| crystal | space group | theory | DOS at E_F [per eV per atom] |
|---|---|---|---|
| Ti3PdIn4 | P4/mmm | ML-r2SCAN | 0.54 |
| TaRhPt | Ama2 | ML-r2SCAN | 0.49 |
| TiZnGa2 | P4/mmm | ML-r2SCAN | 0.26 |
| MnCu4Zn3 | R-3m | ML-r2SCAN | 0.31 |
| Sc6Ge2PtTe3 | C2/m | ML-r2SCAN | 0.43 |
| Ag2InF6 | P42/mnm | ML-r2SCAN | 0.32 |
| Nb2TiB2 | Cmmm | ML-r2SCAN | 0.54 |
| Zr3Fe8Ge6As2 | P6/mmm | ML-r2SCAN | 0.38 |
| Sr3Y2Si3 | Pc | ML-r2SCAN | 0.17 |
| Y2RhAg | Fm-3m | ML-r2SCAN | 0.6 |
| Ni2PdAu3 | P4/mmm | ML-r2SCAN | 0.7 |
| CrNi5Sb | P4/mmm | ML-r2SCAN | 0.8 |
| V2Co4Ni3 | C2/m | ML-r2SCAN | 0.8 |
| NbAlB4 | P6/mmm | ML-r2SCAN | 0.14 |
| Nb4LiP | P4/mcc | ML-r2SCAN+rVV10 | 0.7 |
| Ta3Sc7 | C2/m | ML-r2SCAN | 1.0 |
| MgIr9Os3Pt3 | Cmmm | ML-SCAN | 0.8 |
| PtV6Au5 | Immm | ML-r2SCAN | 0.7 |
| Cu5In | Cmmm | ML-r2SCAN | 0.29 |
| CeSeTe | P4/nmm | ML-r2SCAN+rVV10 | 0.6 |
| ZrTaTe6 | Pm | ML-r2SCAN | 0.34 |
| YFe2Ga5 | Immm | ML-PBEsol | 0.53 |
| Fe6CoSc | P4/mmm | ML-r2SCAN | 0.45 |
| Nb4InC2As | P-6m2 | ML-r2SCAN | 0.40 |